At the ML-r²SCAN+rVV10 level, the (100) monoclinic CdV2O4(OH)4 surface (space group C2, No. 5) shows an ionization potential of 7.52 eV.
According to ML-r²SCAN, the (20-21) surface of trigonal strontium magnesium oxide (SrMg2O3) (space group P-3m1, No. 164) has an ionization potential of 3.82 eV.
At the ML-r²SCAN+rVV10 level, the (001) surface of tetragonal magnesium lithium arsenide (MgLiAs) (space group I-4c2, No. 120) shows an ionization potential of 4.20 eV.
At the ML-r²SCAN+U+rVV10 level, the (001) surface of Ba2MnO4 (space group P21/c) shows an ionization potential of 2.84 eV.
At the ML-r²SCAN+U level, the (001) monoclinic C6H10N8O8Zn3 surface (space group P21/c, No. 14) shows an ionization potential of 6.98 eV.
At the ML-r²SCAN+rVV10 level, the (001) orthorhombic YOBr surface (space group Pmmn, No. 59) shows an ionization potential of 7.79 eV.
At the ML-r²SCAN+rVV10 level, the (111) surface of monoclinic silver indium gallium selenide (AgIn2GaSe4) (space group Cm, No. 8) shows an ionization potential of 5.40 eV.
According to ML-r²SCAN+U, the (210) surface of Sr3V2O8 (space group P4332) has an ionization potential of 6.28 eV.
At the ML-r²SCAN level, the (010) monoclinic LaTa2O5N surface (space group P21, No. 4) shows an ionization potential of 6.02 eV.
At the ML-r²SCAN level, the (100) surface of triclinic indium gallium scandium oxide (InGa2ScO6) (space group P-1, No. 2) shows an ionization potential of 7.02 eV.
At the ML-r²SCAN+D4 level, the (0001) rhombohedral GeSc2Se4 surface (space group R-3m, No. 166) shows an ionization potential of 6.15 eV.
At the ML-r²SCAN level, the (110) surface of cubic actinium nitride (AcN) (space group F-43m, No. 216) shows an ionization potential of 2.16 eV.